Machine-learning estimates, not calculations

crystal & space group & system & method & remark & transition level below conduction band (+3/+1) [eV] \\
\hline
wurtzite GaN & P63mc & chlorine on the nitrogen site paired with a H_i interstitial & ML-estimated HSE06 & shallow levels aren't counted & 1.61 \\